Provenance: each value below was estimated by a machine-learned model emulating the named method, and none was calculated or measured. Some random noise has been added.

Evaluating the association energy (energy released on pairing, with all species neutral) for the Be_Si substitutional defect and the Ta_i defect side by side in silicon with ML-estimated HSE06 gives 2.2 eV.
At the ML-estimated HSE06 level, the incremental interstitial binding energy for a single B4V defect in Si (Fd-3m) after capturing interstitial Mn (remark: all defects neutral) is 2.45 eV.
Note that the ML-estimated HSE06 trap binding energy (last interstitial only, all species neutral, positive if trapped) for Cu at an interstitial site bound to a vacancy whose nearest neighbours include one Se in Ge is 3.2 eV.
ML-estimated HSE06 vacancy-dopant cluster binding energy (amount by which the neutral cluster lies below all its isolated neutral parts) for a complex of one vacancy and four Te on adjoining lattice sites in Ge: 8.8 eV.
With ML-estimated HSE06, the neutral complex binding energy for a pair of adjacent defects in Si comprising Re substituting for Si and one Mg atom in place of a host Si atom is 0.9 eV.
The ML-estimated HSE06 value of the neutral-state binding energy for a pair of adjacent defects in SiGe (F-43m) comprising P on the Ge sublattice and one Ni atom in an interstitial position is 1.1 eV.
Modelling vanadium at an interstitial site added to a cluster of four S substituted next to a vacancy in germanium with ML-estimated HSE06, one finds that the incremental binding energy (separate cluster and interstitial minus the combined complex, all neutral) is 2.71 eV.
Applied to a single Cu interstitial immediately neighbouring F occupying one Ge site in SiGe, ordered as zinc blende (the real alloy is random), ML-estimated HSE06 gives the pair binding energy (energy of the isolated neutral defects minus that of the neutral pair) as 2.2 eV.
The table lists the ML-estimated HSE06 total association energy (energy released when the vacancy and all dopants come together, all species neutral) for the vacancy-dopant cluster Te2BeV in germanium as 5.56 eV.
The ML-estimated HSE06 value of the defect-pair binding energy (all species neutral, positive for attraction) for a single Pt interstitial paired with the H_i defect at nearest-neighbour distance in SiGe (F-43m) is about 1.48 eV.
Within ML-estimated HSE06, the total complex binding energy (summed formation energies of the neutral constituents minus that of the neutral cluster) for a monovacancy with one Ga and one S substituted in its first shell in silicon comes to 3.9 eV.
When one Al atom in an interstitial position bound to a single PV defect in Ge (remark: all defects neutral) is treated with ML-estimated HSE06, the binding energy of the added interstitial is 5.5 eV.
This section concerns the vacancy-dopant cluster In2NV in silicon, whose total complex binding energy (summed formation energies of the neutral constituents minus that of the neutral cluster) in ML-estimated HSE06 is about 5.5 eV.
The ML-estimated HSE06 number for the total complex binding energy (summed formation energies of the neutral constituents minus that of the neutral cluster) of a single CGe2V defect in Si (Fd-3m) is 1.4 eV.
